Note: every value here is a machine-learned estimate of the named method's result; none was calculated or measured. Some random noise has been added.

ML-estimated r2SCAN | an interface between ScPd3 and Si(111) containing interstitial H (remark: an idealized interface) | dopant segregation energy | -1.0 eV
Estimated segregation energy (negative when the best interface site is more stable than a site inside the semiconductor) for C at a site normally held by Si at the junction of amorphous La0.8Si0.2O1.6 and Si(001) (remark: an idealized interface; a learned potential made the glass) (ML-estimated r2SCAN): -0.9 eV.
For the segregation energy (negative when the best interface site is more stable than a site inside the semiconductor) for Te on the Si sublattice located at the Si(001)/AuSn (relaxed from COD 1510301) boundary (remark: an idealized interface), the ML-estimated r2SCAN value is -2.28 eV.
Result for the ZrGe2 (C49)/Ge(001) heterointerface hosting interstitial W (remark: an idealized interface), ML-estimated r2SCAN level, segregation energy per dopant atom: -4.0 eV.
For the W_i defect at the interface of Ge(001) with an overlayer of amorphous AlLaO3 (remark: an idealized interface; a learned potential made the glass), we find the ML-estimated r2SCAN segregation energy (minimum dopant energy over interface sites minus its energy within the semiconductor) to be about -1.6 eV.
If you need the interfacial dopant segregation energy for Zn substituting for Si placed at the Er5Si3-on-Si(001) interface (remark: an idealized interface), ML-estimated r2SCAN gives -1.70 eV.
ML-estimated r2SCAN puts the interfacial dopant segregation energy for the K/Si(001) heterointerface hosting a single vanadium interstitial (remark: an idealized interface) at about -1.2 eV.
Note that the ML-estimated r2SCAN segregation energy for an interstitial Cr atom at the Si(001) face beneath a layer of La (fcc) (remark: an idealized interface) is -1.67 eV.
Using ML-estimated r2SCAN, we find that the segregation energy (best interface site versus semiconductor bulk, negative values favour pile-up) for interstitial Li at the interface of TiSb on SiGe(001) (remark: an idealized interface) is about -1.0 eV.
Q: What is the ML-estimated r2SCAN segregation energy per dopant atom for B occupying one Si site at an interface site in the PdTe/SiGe(001) stack (remark: an idealized interface)? A: -0.3 eV.
We report the ML-estimated r2SCAN best-site segregation energy (interface minus semiconductor interior) for a single Li interstitial at the buried interface of Ta (bcc)-covered Si(110) (remark: an idealized interface) as about -0.59 eV.
Entry for Zn on the Ge sublattice at the Mo/Ge(111) interface (remark: an idealized interface): ML-estimated r2SCAN energy of segregation (dopant at the optimal interface site minus dopant in the semiconductor) = -1.1 eV.
With ML-estimated r2SCAN, the segregation energy (final minus initial energy as the dopant leaves the semiconductor interior for the best interface site) for Sn on a host lattice site at the Ge(111) face beneath a layer of Mo (remark: an idealized interface) is about -0.5 eV.
[ML-estimated r2SCAN] The segregation energy per dopant atom for P at a site normally held by Si at the buried interface of Bi-covered Si(001) (remark: an idealized interface) is about -0.68 eV.
Using ML-estimated r2SCAN, we find that the energy of segregation (dopant at the optimal interface site minus dopant in the semiconductor) for the Cl_i defect placed at the PdSn3-on-Si(001) interface (remark: an idealized interface) is -3.5 eV.
Applied to the Co/Ge(110) interface with one Cl atom in an interstitial position (remark: an idealized interface), ML-estimated r2SCAN gives the segregation energy (dopant energy at the best interface site minus that inside the semiconductor) as -2.21 eV.
